These calculated values have been blurred a little, so none is exact.

Within the approximate r2SCAN meta-GGA approximation, the solute segregation energy ΔE_seg referenced to a bulk-like site in Ge for Sn_Ge or Sn_Si at the Si₀.₅Ge₀.₅/Ge(001) heterointerface (0.78×10¹⁴/cm²) (remark: the alloy is an ordered stand-in) takes the value 0.0 eV.
Property: solute segregation energy ΔE_seg referenced to a bulk-like site in Si; system: Al in place of Ge or Si at the interface of Ge on Si(001) (0.84×10¹⁴ per cm²); approximate r2SCAN meta-GGA value: about -0.53 eV.
For the In₀.₂₅Ga₀.₇₅As/GaAs(001) heterojunction with an interfacial F interstitial (1.56×10¹⁴/cm²), the segregation energy from bulk GaAs expected from approximate HSE06 hybrid DFT is -0.3 eV.
Using approximate r2SCAN meta-GGA, we find that the solute segregation energy ΔE_seg referenced to a bulk-like site in Si for interstitial Cu at the Si₀.₇₅Ge₀.₂₅/Si(110) interface (1.19×10¹⁴/cm²) (remark: the alloy is an ordered stand-in) is about 0.0 eV.
The approximate HSE06 hybrid DFT segregation energy from bulk In₀.₅Ga₀.₅P for Si replacing Ga or In at the interface of In₀.₅Ga₀.₅P grown on GaAs(001) (1.56×10¹⁴/cm²) is 0.11 eV.
With the approximate HSE06 hybrid DFT functional, the segregation energy from bulk Si₀.₇₅Ge₀.₂₅ for the Si/Si₀.₇₅Ge₀.₂₅(001) heterostructure with N replacing an interfacial Ge or Si atom (1.66×10¹⁴/cm²) (remark: another sort of site lies lower; the alloy is an ordered stand-in; a nearly equal site gives another shift) works out to about 0.0 eV.
The solute segregation energy ΔE_seg referenced to a bulk-like site in Si obtained with approximate HSE06 hybrid DFT for the Ge/Si(001) heterostructure with an interfacial Ge or Si atom replaced by Sn (1.69×10¹⁴/cm²) is about 0.0 eV.
Evaluating the segregation energy from bulk GaP for interstitial O at the GaP/Si(001) interface (1.69×10¹⁴/cm²) with approximate r2SCAN meta-GGA gives about -1.61 eV.
For the segregation energy from bulk Si₀.₇₅Ge₀.₂₅ for B_Ge or B_Si at the Si₀.₇₅Ge₀.₂₅/Si(110) interface (1.19×10¹⁴/cm²) (remark: the alloy is an ordered stand-in), the approximate HSE06 hybrid DFT value is 0.0 eV.
In the case of Sn substituting for Ge at the interface between GaAs and the Ge(001) substrate (1.55×10¹⁴/cm²), the solute segregation energy ΔE_seg referenced to a bulk-like site in Ge from approximate HSE06 hybrid DFT is about -0.2 eV.
Approximate r2SCAN meta-GGA predicts the solute segregation energy ΔE_seg referenced to a bulk-like site in Si for Be in place of Ge or Si at the interface of Si0.5Ge0.5 on Si(001) (1.69×10¹⁴ per cm²) (remark: the alloy is an ordered stand-in) to be about -0.6 eV.
At the approximate HSE06 hybrid DFT level, the segregation energy from bulk GaAs for Ge replacing Ga or In at the interface of In₀.₅Ga₀.₅P grown on GaAs(001) (1.56×10¹⁴/cm²) is -0.02 eV.
Estimated segregation energy from bulk Si₀.₇₅Ge₀.₂₅ for H as an interstitial at the interface of Si0.75Ge0.25 on Si(001) (1.69×10¹⁴ per cm²) (remark: the alloy is an ordered stand-in) (approximate HSE06 hybrid DFT): about -0.05 eV.
In the case of the Ge/Si(001) heterostructure with an interfacial Ge or Si atom replaced by Tl (1.69×10¹⁴/cm²), the solute segregation energy ΔE_seg referenced to a bulk-like site in Ge from approximate HSE06 hybrid DFT is about -0.01 eV.
System: Se replacing As or P at the interface of In₀.₅Ga₀.₅P grown on GaAs(001) (1.56×10¹⁴/cm²); functional: approximate r2SCAN meta-GGA; segregation energy from bulk In₀.₅Ga₀.₅P: 0.02 eV.
